Estimates for ideal, clean interfaces

When Nb2AlC(0001) covered by Nb3Ge(110) is calculated with ML-estimated r2SCAN+rVV10, the work of separation is 4.43 J/m².
When W2B(211) covered by Mo(110) is calculated with ML-estimated r2SCAN+rVV10, the work of separation is 5.93 J/m².
When NdOBr(001) covered by Sr4P2O(110) is calculated with ML-estimated r2SCAN+rVV10, the work of separation is 0.33 J/m².
We ran ML-estimated r2SCAN+rVV10 on Pm-3n Cr3Si(100) on Fm-3m Cu(111) and found that its work of separation is 3.72 J/m².
We ran ML-estimated r2SCAN+rVV10 on NdCd(110) covered by ScB2(10-11) and found that its work of separation is 2.24 J/m².
We ran ML-estimated r2SCAN+rVV10 on Pd13Te3(111) covered by TiSe2(0001) and found that its work of separation is 1.32 J/m².
When cubic ZnS(100) covered by Mo2GaC(0001) is calculated with ML-estimated r2SCAN+rVV10 (remark: this method failed a lab check: work of separation), the work of separation is 2.8 J/m².
When TaAs(001) covered by SrNbO3(101) is calculated with ML-estimated r2SCAN+rVV10, the work of separation is 3.23 J/m².
When Pnnm PtO2(010) on Pnma YScO3(100) is calculated with ML-estimated r2SCAN+rVV10, the work of separation is 2.01 J/m².
When LaAsTe(101) covered by cubic ZrO2(111) is calculated with ML-estimated r2SCAN+rVV10, the work of separation is 0.64 J/m².
We ran ML-estimated r2SCAN+rVV10 on BaCu2O2(001) covered by Ba3MgNb2O9(01-11) and found that its work of separation is 2.29 J/m².
We ran ML-estimated r2SCAN+rVV10 on InNbO4(010) covered by K2MgH4(001) and found that its work of separation is 0.6 J/m².
We ran ML-estimated r2SCAN+rVV10 on Zr(0001) deposited on CaTiO3(001) (orthorhombic perovskite structure) (remark: this method failed a lab check: a work of adhesion's change between two substrates) and found that its work of separation is 2.39 J/m².
We ran ML-estimated r2SCAN+rVV10 on C2/m CoGe(001) on I-42m Cu2WS4(001) (remark: this method failed a lab check: work of separation) and found that its work of separation is 1.41 J/m².
When Cr3Si(100) covered by Ta3Al2C(100) is calculated with ML-estimated r2SCAN+rVV10, the work of separation is 4.75 J/m².
When PdSb2(100) covered by Ca(111) is calculated with ML-estimated r2SCAN+rVV10, the work of separation is 2.02 J/m².
When Ce(111) deposited on SrMoO3(110) (cubic perovskite structure) is calculated with ML-estimated r2SCAN+rVV10 (remark: this method has passed no lab check, and failed one on pairs that react), the work of separation is 2.89 J/m².
When YH2(111) covered by Yb(100) is calculated with ML-estimated r2SCAN+rVV10, the work of separation is 1.32 J/m².
When TaNi3(010) covered by SrGa4(112) is calculated with ML-estimated r2SCAN+rVV10, the work of separation is 3.58 J/m².
We ran ML-estimated r2SCAN+rVV10 on AlB2(10-12) covered by TmAu(110) and found that its work of separation is 2.71 J/m².
We ran ML-estimated r2SCAN+rVV10 on MoB2(10-11) covered by SrMg(100) and found that its work of separation is 3.25 J/m².
We ran ML-estimated r2SCAN+rVV10 on HfIr3(111) covered by Os(10-11) and found that its work of separation is 6.24 J/m².
We ran ML-estimated r2SCAN+rVV10 on Fm-3m PtIn2(111) on Pm-3m Ba3SnO(111) and found that its work of separation is 1.58 J/m².
When Pnma TiB(101) on Fd-3m Ge(110) is calculated with ML-estimated r2SCAN+rVV10 (remark: this method failed a lab check: work of separation), the work of separation is 3.34 J/m².
When ScRh3(111) covered by PrPt2(111) is calculated with ML-estimated r2SCAN+rVV10, the work of separation is 3.8 J/m².
When Ir(111) on B-ended MoB2(0001) (rhombohedral MoB2 structure) is calculated with ML-estimated r2SCAN+rVV10 (remark: this method has passed no lab check, and failed one on pairs that react), the work of separation is 4.09 J/m².
We ran ML-estimated r2SCAN+rVV10 on BaWO4(001) covered by ZnSnP2(100) and found that its work of separation is 0.41 J/m².
When β-Co(111) covered by NbIr3(111) is calculated with ML-estimated r2SCAN+rVV10, the work of separation is 4.64 J/m².
We ran ML-estimated r2SCAN+rVV10 on Fm-3m NaBr(100) on Fm-3m CdO(100) and found that its work of separation is 0.39 J/m².
When I41/amd Mo2N(001) on C2/m Sr2Ru3O10(100) is calculated with ML-estimated r2SCAN+rVV10, the work of separation is 2.49 J/m².
We ran ML-estimated r2SCAN+rVV10 on Pt(111) deposited on B-terminated MgB2(0001) (aluminium diboride structure) (remark: this method has passed no lab check, and failed one on pairs that react) and found that its work of separation is 4.28 J/m².
When BaCu4S3(010) covered by Au(111) is calculated with ML-estimated r2SCAN+rVV10 (remark: this method failed a lab check: work of separation), the work of separation is 0.74 J/m².